# Machine-learning estimates for possibly hypothetical materials

compound	functional	remark	predicted Tauc-plot optical bandgap [eV]
Si/La-doped Nb₂O₅ glass (11 cation % Si and 11 cation % La)	ML-r²SCAN with HSE06's shift	a learned potential made the glass; this method failed a lab check	4.27
niobium-tin-tellurium glass (46 at.% Nb, 35 at.% Sn and 19 at.% Te)	ML-r²SCAN with HSE06's shift	a learned potential made the glass; this method failed a lab check	1.72
silver-sulfur glass (13 at.% Ag and 87 at.% S)	ML-r²SCAN with HSE06's shift	a learned potential made the glass; this method failed a lab check	1.44
Ge₁₄.₆Al₉.₁Zr₅.₉Si₅.₂O₆₅.₂ glass	ML-r²SCAN with HSE06's shift	a learned potential made the glass; this method failed a lab check	5.23
silver-arsenic-selenium glass (12 at.% Ag, 55 at.% As and 33 at.% Se)	ML-r²SCAN with HSE06's shift	a learned potential made the glass; this method failed a lab check	0.70
tin-zirconium-selenium glass (34 at.% Sn, 14 at.% Zr and 52 at.% Se)	ML-r²SCAN with HSE06's shift	a learned potential made the glass; this method failed a lab check	1.15
Al₂₁W₈.₈Si₄.₁O₆₆.₁ glass	ML-r²SCAN with HSE06's shift	a learned potential made the glass; this method failed a lab check	4.40
gallium-antimony-tellurium-sulfur glass (41 at.% Ga, 14 at.% Sb, 32 at.% Te and 13 at.% S)	ML-r²SCAN with HSE06's shift	a learned potential made the glass; this method failed a lab check	0.91